Surrogate-model predictions

Compound	Theory	Remark	Work of separation (WoS) [J m-2]
Pm-3m Pd3Sn (100)/C2/m Al2O3 (100) junction	ML-r²SCAN+rVV10	this method failed a lab check: work of separation	0.97
Pm-3m TlCl (110)/Fm-3m Ar (100) junction	ML-r²SCAN+rVV10	-	0.11